Approximate values from a learned model for real and hypothetical materials (not first-principles results):

We ran ML-r2SCAN on Zn6InGa8 intermetallic (R-3) and found that its formation energy from the elements is 0.10 eV per atom. We ran ML-HSE06 with spin-orbit coupling where it matters, averaged at 300 K, over all directions on Te17O12 (P1) and found that its average hole effective mass (HSE06) is 1.26 m₀. When nickel diantimonide (010) on a calcium fluoride (111) substrate is calculated with ML-r2SCAN+rVV10 (remark: this method failed a lab check), the work of interfacial separation is 0.26 J/m2. When the (100) surface of MgSb2Se2S2 (Pnma) is calculated with ML-r2SCAN+rVV10, the surface energy is 0.28 J/m2. When CsNOF2 (Pnma) is calculated with ML-HSE06, the estimated electronic band gap is 5.18 eV. When a NH4HF2(1 1 0) slab (Pmna) is calculated with ML-r2SCAN, the IP is 8.48 eV. We ran ML-r2SCAN with HSE06's shift on glassy In0.09Ge0.03Se0.88 (remark: a learned potential made the glass; this method failed a lab check) and found that its estimated Eg (Tauc) is 1.35 eV. We ran ML-r2SCAN with HSE06 band edges on erbium dihydride/Ga2AsSb (001) (remark: this method failed a lab check; 4f levels left out) and found that its ΦBn is -0.12 eV. When BL NiPtTe4 is calculated with ML-r2SCAN+rVV10 (remark: this method failed a lab check), the interlayer separation energy is 0.563 J/m2. We ran ML-r2SCAN on the (1 1 0) face of CaRh5P2 (calcium rhodium phosphide) (Immm) and found that its electron work function is 3.69 eV. When H2Cd3O4 (C2/m) is calculated with ML-QSGW, the estimated electronic band gap is 3.66 eV. When Al incorporated on the Ge sublattice in chalcopyrite MgGeP2 (in the growth limit that most favours this defect) is calculated with ML-r2SCAN with HSE06 band edges (remark: further charges may be stable), the E_form (EF at midgap) is 0.43 eV. When the (110) surface of MgMnTi3O8 (P-1) (from the bulk band edges) is calculated with ML-HSE06, the IP is 6.39 eV. We ran ML-r2SCAN+rVV10 with HSE06 band edges on Cu2MgSiS4 (110)/barium stannate (100) and found that its valence-band edge of Cu2MgSiS4 above that of BaSnO3 is 1.96 eV. When Ba3Hf2O7 (barium hafnium oxide) (I4/mmm) is calculated with ML-r2SCAN, the formation energy from the elements is -3.53 eV per atom. When amorphous Se89Co11 oxide is calculated with an ML model of a learned potential, the mass density (ρ) is 3.69 g/cm^3. We ran ML-r2SCAN on the (1 0 -1) face of Na2WO4 (sodium tungsten oxide) (C2/c) and found that its IP is 6.68 eV. When Ti3Y/a-HfSiO4 is calculated with ML-r2SCAN (remark: a learned potential made the glass), the work of separation W_sep without relaxation is 3.09 J/m2. When Li3Ce2ThSe6 (lithium cerium thorium selenide) (Fm-3m) is calculated with ML-r2SCAN, the formation energy from the elements is -1.87 eV per atom. We ran ML-r2SCAN+rVV10 on Ba3SiAs2Se2 (C2/c) (temperature: 300) and found that its isotope-pure κph at T = 300 K, averaged over directions (BTE, r2SCAN) is 1.00 W/(m K). We ran ML-r2SCAN+rVV10 on glassy Hf0.27Ge0.32S0.41 (remark: a learned potential made the glass) and found that its mass density (ρ) is 7.00 g/cm^3. When WRh3/zinc sulfide (001) is calculated with ML-r2SCAN, the areal energy density of the interface is 1.46 J/m2. We ran ML-HSE06 on C15H12N2O6 (P-1) and found that its estimated electronic band gap is 3.15 eV. We ran ML-HSE06 + SOC on the Al0.1875Ga0.8125As0.4375Sb0.5625–AlSb0.875P0.125 heterointerface, strained to InP (001) (remark: this method failed a lab check) and found that its conduction-band edge of AlP0.125Sb0.875 above that of Al0.1875Ga0.8125As0.4375Sb0.5625 is 0.13 eV.